Estimates from a network trained on simulations for real and hypothetical materials:

Crystal  Functional  Remark  Formation energy [eV/atom]
amorphous Sr65N31H4 at 2.383 g/cm³  ML-r2SCAN+rVV10  a learned potential made the glass  -0.58
a-TaHfZrOx (Ta:Hf:Zr = 69:26:5)  ML-r2SCAN+rVV10  a learned potential made the glass  -3.22
a-Sb–C–N–H (30 at.% Sb, 8 at.% C, 25 at.% N and 37 at.% H, 2.020 g/cm3)  ML-r2SCAN+rVV10  a learned potential made the glass  -0.13
a-Si-Al-O-N (cation ratio Si:Al = 59:41, N/(N+O) = 0.95)  ML-r2SCAN+rVV10  a learned potential made the glass  -1.28
amorphous niobium titanium oxide (Ti/(Nb+Ti) = 0.17)  ML-r2SCAN+rVV10  a learned potential made the glass  -2.91
amorphous Pt52Ba35B13 oxide  ML-r2SCAN+rVV10  a learned potential made the glass  -1.97
amorphous Sb48Se52  ML-r2SCAN+rVV10  a learned potential made the glass  -0.13
a-Hf-Al-La-Sr-O-N (cation ratio Hf:Al:La:Sr = 62:22:10:6, N/(N+O) = 0.2)  ML-r2SCAN+rVV10  a learned potential made the glass  -3.18
a-GaInSiOx (Ga:In:Si = 58:30:12)  ML-r2SCAN+rVV10  a learned potential made the glass  -2.07
Fe–Cr–B metallic glass (74 at.% Fe, 13 at.% Cr and 13 at.% B)  ML-r²SCAN  a learned potential made the glass  0.15
amorphous Zr65Y35 oxide  ML-r2SCAN+rVV10  a learned potential made the glass  -3.74
amorphous La45Hf27Al19Ge9 oxynitride with 45% N  ML-r2SCAN+rVV10  a learned potential made the glass  -2.55
a-Hf–Sb–Te (12 at.% Hf, 5 at.% Sb and 83 at.% Te)  ML-r2SCAN+rVV10  a learned potential made the glass  -0.11
Y–W–Mo metallic glass (52 at.% Y, 36 at.% W and 12 at.% Mo)  ML-r²SCAN  a learned potential made the glass  0.38
a-Ga–Ge–Se (34 at.% Ga, 4 at.% Ge and 62 at.% Se)  ML-r2SCAN+rVV10  a learned potential made the glass  -0.52
amorphous Ti89Mg11 oxide  ML-r2SCAN+rVV10  a learned potential made the glass  -3.28